Surrogate-model predictions for possibly hypothetical materials (not calculations):

Task: estimate the ML-r²SCAN result for the (001) surface of Mo4WB [P4/nbm].
Answer: work function 4.77 eV

Task: estimate the ML-r2SCAN+U result for InTiO3 [P2_1/c].
Answer: m_e* 1.50 m0

Task: estimate the ML-r²SCAN result for the (221) surface of Ba8CaB6N12 [Pm-3m].
Answer: surface energy γ 0.92 J/m²

Task: estimate the ML-r²SCAN result for Ti15SnGe16 [Cm].
Answer: predicted VBM–CBM gap 0.00 eV

Q: What does ML-r²SCAN give for NiAl2S4 [C2/m]?
A: The shear elastic modulus is 44.8 GPa.

Task: estimate the ML-r²SCAN result for Ti3Cu on amorphous Al2O3 (remark: a learned potential made the glass).
Answer: unrelaxed W_sep 3.44 J/m²

Task: estimate the ML-r2SCAN with hybrid band edges result for an amorphous Ta0.6Ti0.4O2.3/AlGaAs2 gate stack (remark: a learned potential made the glass; this method failed a lab check).
Answer: electron tunneling barrier 0.17 eV

Q: What does ML-r²SCAN give for Li8NpO6 [R-3] (300 K)?
A: The isotopically pure lattice thermal conductivity is 4.2 W m-1 K-1.

Task: estimate the ML-r²SCAN result for Ba8Sn18SbTe3Pd6 [R3].
Answer: K_0 48.5 GPa

Q: What does ML-r²SCAN give for amorphous As58Al30W12 oxide (remark: a learned potential made the glass)?
A: The static relative permittivity is 7.18.

Task: estimate the ML-r2SCAN+U+rVV10 result for MnGe3Br8 [R-3m].
Answer: m_e* 0.48 m0

Q: What does ML-r2SCAN with HSE06 band edges give for hydrogen at an interstitial site in InAlP2 [I-42d] (at the allowed chemical potentials that minimize its formation energy) (remark: further charges may be stable)?
A: The E_form (E_F at midgap) is 1.92 eV.

Q: What does ML-r²SCAN give for Si(111) with a Zr2Rh overlayer?
A: The interfacial energy is -0.66 J/m².

Task: estimate the ML-r²SCAN result for Ca12Mn5Ga3Ru6Au4 [P4/nmm].
Answer: electron-phonon resistivity at 300 K 74 uOhm cm

Task: estimate the ML-HSE result for amorphous S0.48Te0.36As0.16 (remark: a learned potential made the glass).
Answer: predicted E_g excluding tail states 1.68 eV

Q: What does ML-r²SCAN give for Sc4P3Se [Cmmm]?
A: The electron-phonon resistivity at 300 K is 15.0 uOhm cm.

Task: estimate the ML-r²SCAN result for Sc2InAl2 [P21].
Answer: predicted VBM–CBM gap 0.00 eV

Q: What does ML-HSE give for Tm3S4 [Cmmm] (remark: 4f levels left out)?
A: The predicted VBM–CBM gap is 0.00 eV.

Task: estimate the ML-r2SCAN+rVV10 with HSE06 band edges result for P63/mmc Co(0001) on Pnma BaSi2O5(100) (remark: this method failed a lab check).
Answer: Schottky barrier height for electrons 3.70 eV

Q: What does ML-r2SCAN+rVV10 give for amorphous Ta0.68Pb0.22Al0.1Ox (remark: a learned potential made the glass)?
A: The energy of formation is -2.82 eV atom⁻¹.

Task: estimate the ML-r2SCAN with HSE06 band edges result for Ti5Ge3 on AlGaN2(0001) (remark: this method failed a lab check).
Answer: Schottky barrier height for electrons 0.85 eV

Q: What does ML-r²SCAN give for In2Cu6AgPdAu [C2/m]?
A: The shear elastic modulus is 34.4 GPa.

Task: estimate the ML-r²SCAN result for MgCoRhS4 [Imma] (at 300 K).
Answer: isotopically pure lattice thermal conductivity 22.4 W m-1 K-1

Q: What does ML-HSE give for CaC18 [P-62m]?
A: The predicted VBM–CBM gap is 0.00 eV.

Q: What does ML-r2SCAN+rVV10 with HSE06 band edges give for the hexagonal Ho(10-10)/orthorhombic As2SO6(001) interface (remark: this method failed a lab check; 4f levels left out)?
A: The Schottky barrier height for electrons is 2.52 eV.

Q: What does ML-r2SCAN+rVV10 with HSE06 band edges give for a sulfur vacancy in Hf3TiS8 [R-3m] (remark: further charges may be stable)?
A: The charge-state transition level (0/-1) referenced to the VBM is 1.41 eV.

Q: What does ML-r2SCAN+rVV10 with HSE06 band edges give for the Pd(111)–monolayer SnS2 interface (remark: this method failed a lab check)?
A: The Schottky barrier height for electrons is 0.38 eV.

Task: estimate the ML-B3LYP result for La16Y16O47S [P1].
Answer: ΔH_f -3.73 eV atom⁻¹

Q: What does ML-r2SCAN+U give for Ba2NiPtO6 [P-3] (remark: without LO-TO splitting)?
A: The highest Γ-point phonon frequency is 657 cm-1.

Q: What does ML-r2SCAN+rVV10 with HSE06 band edges give for a β-Ag2MoO4(111)/cubic Si(111) stack?
A: The barrier height for holes going from the film to the substrate is -1.36 eV.

Task: estimate the ML-r²SCAN result for a neutral nitrogen vacancy in NiMn2N2 [I4/mmm] (N-rich regime).
Answer: E_form 0.99 eV

Task: estimate the ML-HSE result for an oxygen vacancy in Sr4Sb2O9 [P2_1/c] (remark: further charges may be stable).
Answer: charge-state transition level (0/-1) referenced to the VBM 3.97 eV